Estimated by a model fitted to DFT

## Cmc2₁ WP₂(010)/Fm3̄m Co(100)
ML-r2SCAN+rVV10 results
ideal work of separation (W_sep): 3.05 J/m2

## Im-3 IrAs3(110) on P-62m NaO(10-10)
ML-r2SCAN+rVV10 results
ideal work of separation (W_sep): 1.35 J/m2